# Predictions of a model fitted to DFT for possibly hypothetical materials (not first-principles results)

ML-DFT (r2SCAN) run on DyTiAl(001) (Pnma) finished: surface energy γ = 1.48 J/m2
ML-hybrid DFT (HSE06) run on Li2ZnSrTe3S (Cm) finished: estimated E_gap = 1.02 eV
ML-DFT (r2SCAN) run on Sn5Ca6 (Immm) finished: bare plasma frequency ωpl = 2.05 eV
ML-DFT (r2SCAN) run on rhodium containing dissolved sulfur at 750 kelvin finished: GB segregation free energy = -1.54 eV